Estimates, from a fitted model

Columns: ML-estimated thermal conductivity [W/(m K)]; ML-estimated T_m [K]
CuDy1.05Ge0.95S4 | 1.23 1267
BaHfAg$_{2}$SnS$_{6}$ | 0.52 1265
BaLi2Se2O8 | 1.67 1021
Zr$_{2}$Ni$_{3}$Ge$_{4}$ | 6.2 1609
Sr$_{4}$EuB$_{3}$O$_{10}$ | 2.45 1726
NaSbRu | 5.2 1203
RbAlSe3O8 | 1.70 935
GaSiO3 (space group P-31m) | 19.3 1564
CsZrSb | 1.91 1459
Zr$_{3}$Ni$_{3}$As$_{4}$ | 4.45 1820
Mg$_{3}$Si$_{2}$Te$_{6}$ (space group P-31c) | 1.89 1079
Rb$_{2}$SiBr$_{6}$ | 0.496 741
Sn4O5 | 4.49 1144
Cd0.03Zn0.97Te | 7.5 1466
Hg$_{0.75}$Cd$_{0.25}$Cr$_{2}$Se$_{4}$ | 1.73 1350
Nb$_{4}$SnS$_{4}$ | 4.24 1657
B$_{3}$Li$_{4}$Na$_{3}$O$_{8}$ | 2.24 1142
CaMgSi1.9Ge0.1O6 | 5.2 1688
NO4Tb | 3.43 1223
Rb2NaGdCl6 | 0.97 1005
Al$_{0.3}$Y$_{0.7}$N | 4.17 2127
Ca$_{0.98}$Ba$_{0.02}$SO$_{4}$ (space group Cmcm) | 4.53 1344
BiAuCl$_{2}$O | 0.62 767
Li2PdI6 | 1.27 592
In2Se5 | 0.71 889
KAg$_{2}$I$_{3}$ | 0.187 634
RbAg$_{5}$Te$_{3}$ (space group P4$_{2}$/mnm) | 0.190 1042
CdSeO$_{4}$ | 3.83 1045
Rb$_{2}$GeBr$_{6}$ | 0.58 746
Hf$_{0.0323}$Zr$_{0.0017}$Mo$_{0.816}$B$_{2}$ | 50.0 2560
Rb$_{4}$PbCl$_{6}$ | 0.473 841
CoBiS | 3.30 1141